crystal; symmetry; functional; result
FeCr2Be; F-43m, no. 216; ML-r²SCAN; ħω_p 2.7 eV
PdRuY4; C2/c, no. 15; ML-r²SCAN; ħω_p 2.1 eV
Zn2Ni; P-3, no. 147; ML-r²SCAN; ħω_p 5.4 eV
V2Ca6NS; P21/c, no. 14; ML-r²SCAN+rVV10; ħω_p 1.4 eV
Na2TaVS4; Imm2; ML-r²SCAN; ħω_p 0.7 eV
CsMnZn4Rh4; P-3c1; ML-r²SCAN; unscreened plasma frequency ωp from the r²SCAN functional 3.1 eV
Np3Sc12PaC14; P-3; ML-r²SCAN; ħω_p 1.1 eV
FeY2PdCa; P-6m2, no. 187; ML-r²SCAN; ħω_p 2.1 eV
Al4Pt2Ca; Pnma, no. 62; ML-r²SCAN; ħω_p 4.4 eV
Pd5Ir6Ga4Zr15; R-3, no. 148; ML-r²SCAN; ħω_p 1.9 eV
Ni2Zr6Hf2B2N7; I4/mmm, no. 139; ML-r²SCAN; ħω_p 3.9 eV
Zr3Ti3VSb2; P-62m; ML-r²SCAN; ħω_p 1.6 eV
In2Pt2Te5; C2/m, no. 12; ML-r²SCAN+rVV10; ħω_p 2.3 eV
NiNd5BSb2Se3; P63/mcm, no. 193; ML-r²SCAN+rVV10, from the Fermi surface; directionally averaged Drude plasma energy 1.7 eV
Ni5CuCoY2As4N3; Pmmn, no. 59; ML-r²SCAN; ħω_p 2.8 eV
Au7SnIn3Al35Sc11; P4/mmm, no. 123; ML-r²SCAN; ħω_p 3.2 eV